Cl2 Mg1 in P-3m1, No. 164 by ML-HSE06+D3 -> estimated E_g 7.11 eV